Approximate values from a learned model for known or invented materials (not simulated directly):

ML-DFT-HSE06 run on AlGaN2 [P3m1], Si_{Ga} center (remark: further charges may be stable) finished: charge-state transition level (+1/0) under the CBM = 0.01 eV
ML-r2SCAN with HSE06 band edges run on ZnSiAs2 [I-42d], As_{Si} center, growth conditions giving the lowest defect formation energy (remark: further charges may be stable) finished: defect formation energy at the valence band maximum (q = +1) = 0.05 eV
ML-DFT-r2SCAN run on Mo5V4Zr [P4/mmm] finished: imaginary dielectric function ε_2 (interband only) at 2 eV = 27.9
ML-r2SCAN+U run on LiMn6FeW2O13 [P21] finished: vibrational contribution to the free energy at 100 K = 58.7 meV atom⁻¹
ML-r2SCAN+rVV10 run on P6222 NbSi2(10-10) on I4/mmm K2HgO2(110) finished: shortest interatomic distance across the interface = 1.75 Å
ML-DFT-r2SCAN run on MoSn4Cu8Zn5Ca3 [P-3m1] finished: hyperbolic spectral bandwidth Δ(ħω) = 0.000 eV
ML-r2SCAN+U run on TaTmO4 [C2/m] finished: elastic constant C33 = 285 GPa
ML-PBE0 run on SnAl4Tm2GeTe8S3 [C2] (remark: 4f levels left out) finished: predicted band gap including spin-orbit coupling = 1.92 eV
ML-DFT-r2SCAN run on Ga2Ru2InSr [P-3m1] finished: Poisson's ratio (μ) = 0.269
ML-DFT-r2SCAN run on CuSi [I4_1/a] finished: average imaginary part of the interband relative permittivity (800–2500 nm) = 37.2
ML-r2SCAN+rVV10 run on LaEr12Hg3Ge5Ir3 [F-43m] finished: total DOS at the Fermi energy = 0.388 per eV per atom
ML-DFT-r2SCAN run on HfTa2Mo3 [P4/mmm] finished: Re(ε) at 633 nm = -4.1
ML-DFT-r2SCAN run on Zn36FeTi36Zr35 [R-3m] finished: site magnetic moment (max.) = 1.82 μ_B
ML-r2SCAN+rVV10 run on CaS2 [Pa-3] finished: average phonon frequency ⟨ω⟩ = 212 cm⁻¹
ML-r2SCAN+U run on Sc2K4O5 [P2_1/c], evaluated at temperature T = 300 K finished: wavenumber below which vibrational modes carry 90% of the heat current = 284 cm⁻¹
ML-DFT-HSE06 run on Rb2Cd2Te2S [C2/m] finished: predicted smallest valence-to-conduction band separation at the same k-point = 2.37 eV